Machine-learning estimates for materials that may not exist (not simulated directly).

When C12H12Cl2N2O4S [No. 2] is calculated with ML-r2SCAN+rVV10, the electron effective mass is 8.8 m_e. When Na3AlTa2O8 [No. 82] is calculated with ML-r²SCAN, the electron effective mass is 0.74 m_e. We ran ML-r2SCAN+rVV10 on Sr4Al6O13 [No. 69] and found that its electron effective mass is 0.48 m_e. When AcAl2N3 [Cmc21] is calculated with ML-r²SCAN, the electron effective mass is 0.51 m_e. We ran ML-r2SCAN+rVV10 on Rb2MnSiS4 [No. 70] and found that its electron effective mass is 4.6 m_e. We ran ML-r2SCAN+rVV10 on KNaZnCdSb2 [P21/c] and found that its electron effective mass is 0.184 m_e. When GeOS [No. 81] is calculated with ML-r²SCAN, the electron effective mass is 0.46 m_e. When Li2GeZnO4 [Imma] is calculated with ML-r2SCAN+U, the electron effective mass is 0.39 m_e.